formula & symmetry & case & theory & remark & result \\
\hline
KTmZrSe4 & Pnma, orthorhombic & selenium vacancy (V_{Se}) diffusion, ion charge: -2, path: the easiest & ML-HSE06 on a learned potential's paths & - & migration barrier 1.07 eV \\
ZrTi3N4 & Pm-3m, cubic & - & ML-r²SCAN, quasi-harmonic to first order & - & r²SCAN orientation-averaged coefficient of linear thermal expansion at room temperature 8.1 10⁻⁶/K \\
(102) Hg2SiTe4 surface & P-42m, tetragonal & - & ML-r²SCAN+rVV10 & - & γ_surf 0.38 J/m² \\
(110) boron trioxide surface & Ia-3, cubic & - & ML-r2SCAN meta-GGA & - & ionization potential 8.63 eV \\
Te3Pd4Pt2O9 & P21/c & - & ML-HSE06 hybrid DFT & - & ΔHf -0.62 eV atom⁻¹ \\
Au4TaPd3 & Pmmm, orthorhombic & - & ML-r2SCAN meta-GGA & - & compression modulus 182 GPa \\
In0.625Ga0.375As/Al0.6875Ga0.3125As0.25Sb0.75 on GaAs(001) & - & - & ML-HSE06 + SOC & this method failed a lab check & conduction-band edge of the second layer above that of the first layer 0.58 eV \\
GaN(10-10) contacted by Y & - & - & ML-r²SCAN with HSE06 band edges & this method failed a lab check & electron barrier height 0.71 eV \\